Estimates, from a fitted model

For each compound: ML-estimated Debye temperature θ_D [K]; ML-estimated total thermal conductivity [W/(m K)]; ML-estimated bulk modulus [GPa]; ML-estimated enthalpy of formation ΔH_f [eV/atom]; ML-estimated volume per atom [Å³]
Ni6Bi3As2P3O11 = 317, 2.49, 83, -1.3, 13.78
ScPt₂Ni₅ = 345, 33.0, 191, -0.41, 12.98
Zr₁.₇₇Ni₂Sn₁.₂₃ = 356, 12.2, 145, -0.65, 17.00
V₆Sb₁₅Te = 246, 1.73, 78, -0.17, 22.0
P21/m TaFe1.23Te2.55S0.45 = 190, 2.05, 38.7, -0.39, 23.1
SrAl₀.₉₈Ga₀.₀₂Ge = 252, 12.4, 49.4, -0.54, 25.2
SmTlAg = 200, 11.6, 70, -0.41, 24.1
Ru₀.₃₃Rh₀.₆₇ (#194) = 504, 107, 284, 0.00, 13.61